Surrogate-model predictions

wurtzite GaN, complex of substitutional S on the N sublattice and a F_i interstitial by surrogate HSE06 → binding energy when E_F lies at the conduction band's bottom 0.67 eV
HfZrO4 in Pc, complex of S occupying one O site and a single Sb atom replacing Hf at nearest-neighbour separation, an ordered alloy by surrogate HSE06 (remark: shallow levels aren't counted) → location of ε(+1/-1) above the valence band edge 3.95 eV
monoclinic HfO2 in P21/c, nearest-neighbor pair of Mg replacing a Hf atom and Li substituting for Hf by estimated HSE06 (remark: shallow levels aren't counted) → transition level above valence band (-3/-5) 2.49 eV
bixbyite In2O3, complex of Mg at an In site and Nb replacing an In atom by estimated HSE06 → charge-conserving binding energy for Mg_In(-1) + Nb_In(+2) → Mg_In–Nb_In(+1) 0.91 eV
zinc-blende GaSb in F-43m, first-neighbour pair formed by Hf on the Ga sublattice and interstitial Sb by ML-HSE06 → binding energy (positive if they attract) (Hf_Ga(+1) + Sb_i(+1) → Hf_Ga–Sb_i(+2)) 0.05 eV
CaF2, -1 state of Sb_i, fluorite-type by ML-estimated HSE06 → rate-limiting migration barrier 0.79 eV
wurtzite AlN in P63mc, La substituting for Al paired with an extra, interstitial N atom by ML-estimated HSE06 → pair binding energy for a Fermi level at the valence band's top 0.23 eV
hexagonal La2O3, Mo replacing a La atom paired with Sr in place of one La atom by estimated HSE06 (remark: shallow levels aren't counted) → +2/+1 thermodynamic level (from VBM) 2.39 eV
4H-SiC in P63mc, complex of Be in place of one Si atom and Se replacing a C atom by estimated HSE06 → pair binding energy for a Fermi level at the conduction band's bottom 2.11 eV
cubic diamond (C), nearest-neighbor pair of substitutional Sr on the C sublattice and B replacing a C atom by surrogate HSE06 (remark: shallow levels aren't counted) → +1/0 ionization level above the VBM 1.88 eV
alpha-Al2O3 in R-3c, Be on Al's site next to Li on Al's site by estimated HSE06 (remark: shallow levels aren't counted) → thermodynamic charge transition level (0/-1) from the valence band 1.31 eV
monoclinic ZrO2, complex of the C_O substitutional defect and Ba on the Zr sublattice at nearest-neighbour separation by ML-estimated HSE06 → binding energy in the neutral charge state 4.71 eV
zinc-blende GaP in F-43m, S_P-W_Ga pair by ML-estimated HSE06 → binding energy (attraction positive) for S_P(+1) + W_Ga(-1) → S_P–W_Ga(0) 0.93 eV
quartz-type GeO2, nearest-neighbour pair of the F interstitial and S at a site normally held by O by ML-estimated HSE06 → E_B (neutral) 1.61 eV
wurtzite ZnO, nearest-neighbour configuration of C at a site normally held by Zn and interstitial K by ML-HSE06 (remark: shallow levels aren't counted) → location of ε(+3/+1) above the valence band edge 1.71 eV
Si in Fd-3m, F hopping via vacancies, diamond-cubic, on Si's site, paired with a vacancy of Si, charge +1 by estimated HSE06 → migration barrier 2.67 eV
crystalline InGaZnO4, with Ga and Zn ordered in rows, Li in place of one Zn atom next to a Ti_Ga substitution by ML-HSE06 (remark: shallow levels aren't counted) → transition level above valence band (+1/0) 0.2 eV
rhombohedral LaAlO3, Mg on Al's site next to Re on Al's site by estimated HSE06 → complex binding energy with E_F at the conduction band's bottom -0.05 eV
Ge-I, Sr on Ge's site next to Te on Ge's site by ML-estimated HSE06 → binding energy (positive if they attract) (Sr_Ge(-2) + Te_Ge(+2) → Sr_Ge–Te_Ge(0)) 1.59 eV
bixbyite Y2O3, Nb_Y-W_Y complex by ML-HSE06 (remark: shallow levels aren't counted) → ε(+1/0) measured down from the conduction band edge 1.32 eV
cubic BN, S_N substitution next to a zirconium atom occupying a boron site by ML-predicted HSE06 → pair binding energy for a Fermi level at mid-gap -1.21 eV
zinc-blende SiGe, Ag_Ge-O_i complex, an ordered alloy by surrogate HSE06 → complex binding energy with E_F at the conduction band's bottom 0.29 eV
zinc-blende ZnTe, Mg on Zn's site next to interstitial H by surrogate HSE06 → binding energy with the Fermi level at mid-gap 0.17 eV
ZrSiO4 in I41/amd, F on O's site next to Ga on Si's site by ML-HSE06 (remark: shallow levels aren't counted) → transition level above valence band (+1/0) 0.32 eV